Surrogate-model predictions

{"compound": "anatase (TiO2)", "system": "B_Ti-C_Ti pair", "method": "surrogate HSE06", "remark": "shallow levels aren't counted", "+1/0 thermodynamic level (from VBM) [eV]": 0.96}
{"compound": "silicon", "system": "Sb_Si-Se_Si complex", "method": "ML-estimated HSE06", "remark": "shallow levels aren't counted", "+2/+1 ionization level above the VBM [eV]": 0.02}